These calculated values have been blurred a little, so none is exact

Calculations on the nearest-neighbour pair of one Mg atom in place of a host Hf atom and F at a site normally held by O in polar orthorhombic HfO2 (Pca21) with approximate HSE06 (remark: the host may rearrange around F_O–Mg_Hf(+2); a lower state of F_O–Mg_Hf(+2) may be missing; the host may rearrange around F_O–Mg_Hf(+1)) yield a depth of the +2/+1 level below the CBM of 5.87 eV.